{"formula": "GdMgO3", "sg": "Pnma", "case": "Gd and Mg on each other's sites, charge: 0", "xc": "ML-r2SCAN+U", "antisite pair formation energy (nearby sites) [eV]": 1.82}
{"formula": "SiAs", "sg": "C2/m", "case": "Si and As on each other's sites, charge: 0", "xc": "ML-DFT-r2SCAN", "antisite pair formation energy (nearby sites) [eV]": 1.69}
{"formula": "Ca3SbN", "sg": "P63/mmc", "case": "Ca and Sb on each other's sites, charge: 0", "xc": "ML-r2SCAN+rVV10", "antisite pair formation energy (nearby sites) [eV]": 7.84}
{"formula": "Zr2AgAu", "sg": "Cmcm", "case": "Zr and Au on each other's sites, charge: 0", "xc": "ML-DFT-r2SCAN", "antisite pair formation energy (nearby sites) [eV]": 1.65}
{"formula": "La2ON", "sg": "P-3m1", "case": "N and La on each other's sites, charge: 0", "xc": "ML-DFT-r2SCAN", "antisite pair formation energy (nearby sites) [eV]": 8.40}
{"formula": "YMgAg", "sg": "P-62m", "case": "Ag and Mg on each other's sites, charge: 0", "xc": "ML-DFT-r2SCAN", "antisite pair formation energy (nearby sites) [eV]": 0.63}
{"formula": "La7Y7ScSn7O4", "sg": "R3m", "case": "Sn and Y on each other's sites, charge: 0", "xc": "ML-DFT-r2SCAN", "antisite pair formation energy (nearby sites) [eV]": 4.09}
{"formula": "Cu2Fe3Si", "sg": "P63/mmc", "case": "Fe and Si on each other's sites, charge: 0", "xc": "ML-DFT-r2SCAN", "antisite pair formation energy (nearby sites) [eV]": 0.44}
{"formula": "GeSeS3", "sg": "P21/c", "case": "Ge and Se on each other's sites, charge: 0", "xc": "ML-r2SCAN+rVV10", "antisite pair formation energy (nearby sites) [eV]": 2.01}
{"formula": "C5H9ErN2O8", "sg": "C2221", "case": "H and C on each other's sites, charge: 0", "xc": "ML-DFT-r2SCAN", "antisite pair formation energy (nearby sites) [eV]": 1.58}
{"formula": "TmFeC2", "sg": "Amm2", "case": "Fe and Tm on each other's sites, charge: 0", "xc": "ML-DFT-r2SCAN", "antisite pair formation energy (nearby sites) [eV]": 6.15}
{"formula": "Mg2Pd3As2", "sg": "C2/m", "case": "As and Pd on each other's sites, charge: 0", "xc": "ML-DFT-r2SCAN", "antisite pair formation energy (nearby sites) [eV]": 1.45}
{"formula": "Y3Rh5B2", "sg": "P4/mbm", "case": "Rh and Y on each other's sites, charge: 0", "xc": "ML-DFT-r2SCAN", "antisite pair formation energy (nearby sites) [eV]": 3.84}
{"formula": "MgZr2O5", "sg": "Cmcm", "case": "Zr and Mg on each other's sites, charge: 0", "xc": "ML-DFT-r2SCAN", "antisite pair formation energy (nearby sites) [eV]": 0.80}
{"formula": "LaRh2", "sg": "Fd-3m", "case": "La and Rh on each other's sites, charge: 0", "xc": "ML-DFT-r2SCAN", "antisite pair formation energy (nearby sites) [eV]": 3.18}
{"formula": "Mg3Al2Se6", "sg": "R3", "case": "Se and Mg on each other's sites, charge: 0", "xc": "ML-r2SCAN+rVV10", "antisite pair formation energy (nearby sites) [eV]": 3.44}